Crystal & Space group & System & Method & Remark & Result \\
\hline
Ba2ZnAs2 & I4/mmm & interstitial H, in the growth that favours it most & ML-r2SCAN with HSE06 band edges & further charges may be stable & formation energy with Fermi level in mid gap 1.02 eV \\
Cu2MgSiS4 & Pmn21 & Er on Cu's site, in the growth that favours it most & ML-r2SCAN with HSE06 band edges & further charges may be stable & formation energy with Fermi level in mid gap 3.91 eV \\
Al$_{2}$CaBa$_{2}$P$_{4}$ & C2/m & Gd$_\text{Ba}$ center, Δμ at the growth limit of lowest defect ΔH$_{f}$ & ML-r2SCAN+rVV10 with HSE06 band edges & further charges may be stable & formation energy with Fermi level in mid gap 0.78 eV \\
ZrHfFeS$_{5}$ & P2$_{1}$/m & F$_\text{S}$ center & an ML model of the study of a defect (r2SCAN, against HSE06's band edges) & further charges may be stable & defect's formation energy in mid-gap, under the growth that favours it 0.77 eV \\
CdBaSe2 & P-4m2 & interstitial Cd, in the growth that favours it most & ML-r2SCAN+rVV10 with HSE06 band edges & further charges may be stable & formation energy with Fermi level in mid gap 0.58 eV \\
YAcW2N6 & C2/c & interstitial H, in the growth that favours it most & ML-r2SCAN with HSE06 band edges & further charges may be stable & formation energy with Fermi level in mid gap 0.46 eV \\
Ti$_{3}$SnPb$_{4}$O$_{12}$ & I4mm & N$_\text{O}$ center, Δμ at the growth limit of lowest defect ΔH$_{f}$ & ML-r2SCAN with HSE06 band edges & further charges may be stable & formation energy with Fermi level in mid gap 2.66 eV \\
Ca2MgSe3 & Fm-3m & Li on Ca's site, in the growth that favours it most & ML-r2SCAN with HSE06 band edges & further charges may be stable & formation energy with Fermi level in mid gap -0.36 eV \\
CdGeS$_{3}$ & P2$_{1}$/c & S$_\text{i}$ center, Δμ at the growth limit of lowest defect ΔH$_{f}$ & ML-r2SCAN+rVV10 with HSE06 band edges & further charges may be stable & formation energy with Fermi level in mid gap 1.07 eV \\
KGeH$_{2}$CN$_{9}$ & Fmm2 & K$_\text{i}$ center, Δμ at the growth limit of lowest defect ΔH$_{f}$ & ML-r2SCAN with HSE06 band edges & further charges may be stable & formation energy with Fermi level in mid gap 1.19 eV \\
CsFr$_{2}$Sb & Fm$\bar{3}$m & Va$_\text{Fr}$ center, Δμ at the growth limit of lowest defect ΔH$_{f}$ & ML-r2SCAN with HSE06 band edges & further charges may be stable & formation energy with Fermi level in mid gap 0.16 eV \\
HgNa$_{2}$GeS$_{4}$ & I$\bar{4}$2m & Zr$_\text{Na}$ center & an ML model of the study of a defect (r2SCAN+rVV10, against HSE06's band edges) & further charges may be stable & defect's formation energy in mid-gap, under the growth that favours it 1.89 eV \\